Approximate values: calculated results with some random noise added.

Checked the approximate r2SCAN meta-GGA highest transition state energy for dopant hopping for P migration by the vacancy mechanism in SiC (F-43m, 3C, on Si's site, paired with a vacancy of Si, charge +1) (remark: In r2SCAN the search met a form with two or more host atoms on other elements' sites, 3.4 eV under the path's top; The program warned of excitonic_instability at the lowest form or on the highest hop, so an electronic state may not be the lowest; At the highest saddle the closed shell isn't the lowest electronic state; If the spin changes on the way, to 2 unpaired electrons, the barrier in r2SCAN could be as low as 5.68 eV; If the spin changes on the way, to 2 unpaired electrons, the barrier in HSE06 could be as low as 6.40 eV) and got 6.76 eV.
With exchange and correlation described by approximate HSE06 hybrid DFT, the highest transition state energy for dopant hopping for vacancy-mediated Ge diffusion on the Si sublattice in 3C-SiC (neutral, unpaired electrons: 2) is about 4.79 eV.
For the highest transition state energy for dopant hopping of vacancy-mediated O diffusion on the Si sublattice in 4H-SiC (neutral, unpaired electrons: 2) (remark: In r2SCAN the search met a form with two or more host atoms on other elements' sites, 5.6 eV under the path's top; The r2SCAN search in 96 sites also met a path whose top is at only about 6.6 eV; If the spin changes on the way, to 0 unpaired electrons, the barrier in r2SCAN could be as low as 5.44 eV; If the spin changes on the way, to 0 unpaired electrons, the barrier in HSE06 could be as low as 5.82 eV, or lower if opposite spins part; In r2SCAN, in the smaller cell, this record's own spin lies at only 6.23 eV at the highest saddle of the path with 0 unpaired electrons), approximate HSE06 hybrid DFT yields 7.97 eV.
If you need the highest transition state energy for dopant hopping for vacancy-mediated F diffusion on the O sublattice in anatase TiO2 (+3 charge state) (remark: The guest and the vacancy have formal charges of one sign, so they may repel, and be kept together only by the definition; The lowest form's or the saddle's largest moves, in the smaller cell and then in HSE06, add up to over 0.8 Å, so HSE06's value is less sure), approximate r2SCAN meta-GGA gives about 0.64 eV.
Within the approximate r2SCAN meta-GGA approximation, the highest transition state energy for dopant hopping for vacancy-mediated Pd diffusion on the Ag sublattice in Ag takes the value 1.0 eV.
For vacancy-mediated Nb diffusion on the Ti sublattice in TiN, the highest transition state energy for dopant hopping expected from approximate r2SCAN meta-GGA is 4.51 eV.
The approximate r2SCAN meta-GGA functional places the highest transition state energy for dopant hopping for vacancy-mediated W diffusion on the Co sublattice in hcp Co at about 0.42 eV.
Q: What is the approximate HSE06 hybrid DFT highest transition state energy for dopant hopping for vacancy-mediated Cl diffusion on the O sublattice in garnet Y3Al5O12 (+1 charge state) (remark: At the highest saddle the closed shell isn't the lowest electronic state)? A: about 3.44 eV.
If you need the highest transition state energy for dopant hopping for Nb migration by the vacancy mechanism in TaC (Fm-3m, rock-salt, on Ta's site, paired with a vacancy of Ta), approximate r2SCAN meta-GGA gives about 5.33 eV.
